Estimates for ideal, clean interfaces

| crystal | functional | remark | work of separation [J/m²] |
|---|---|---|---|
| TaN(10-10) (P-62m) on Sr3BiN(110) | ML-r²SCAN+rVV10 | this method failed a lab check: work of separation | 1.96 |